Source of all values: a machine-learned model estimating the named method's output, not calculations or measurements. Some random noise has been added.

What does ML-HSE06 give for the binding energy of Br substituting for N with Sb at a site normally held by Si as its nearest neighbour in β-Si3N4 (remark: all defects neutral)? 4.2 eV.
With ML-HSE06, the binding energy for the O interstitial and the S_i defect side by side in Ge (Fd-3m) (remark: all defects neutral) is 0.74 eV.
Density functional theory with ML-HSE06 puts the pair stabilization energy (energy saved by combining two neutral defects into a neutral complex) for Hf at an interstitial site as a nearest neighbour of a single Ru interstitial in zinc-blende InP at about 2.03 eV.
For Pd occupying one Si site and one Ga atom in place of a host Si atom on neighbouring sites in Si, the ML-HSE06 binding energy (cost of moving the two defects far apart, all species neutral) is 0.3 eV.
With the ML-HSE06 functional, the pair binding energy (energy of the isolated neutral defects minus that of the neutral pair) for 4H-SiC with interstitial Mo sitting right next to N occupying one C site works out to about 1.6 eV.
ML-HSE06 predicts the binding energy (cost of moving the two defects far apart, all species neutral) for C at an interstitial site directly beside the F_Si substitutional defect in SiGe, ordered as zinc blende (the real alloy is random) to be 2.2 eV.
According to ML-HSE06, the defect-pair binding energy for Sc on the Sr sublattice adjacent to the Mg-on-Sr substitution in tetragonal SrTiO3 (remark: all defects neutral) equals 0.62 eV.
The relaxed work of separation for the Au(111)/wurtzite-type BeO(11-20) interface with Zr at a coverage of 0.80 ML (remark: this method failed a lab check: a work of adhesion's change between two substrates), according to ML-r2SCAN+rVV10, is about 2.2 J/m².
The value we adopt for the ML-HSE06 complex binding energy (sum of the two neutral formation energies minus that of the neutral pair) of an extra Li atom between lattice sites and substitutional Ga on the Mg site on neighbouring sites in rock-salt MgO is 0.9 eV.
Using ML-r2SCAN, we find that the relaxed separation work (lower of the values for leaving the impurity on the film or on the substrate) for the Al3Sc(111)/FeB-type HfSi(210) stack with a sheet density of 3.8e14 B atoms per cm² between the layers (remark: not checked against measurements) is 2.7 J/m².
The short answer is that the ML-HSE06 neutral-pair binding energy for the first-neighbour pair formed by B occupying one Ge site and a single Sn atom replacing Ge in SiGe, ordered as zinc blende (the real alloy is random) is 0.5 eV.
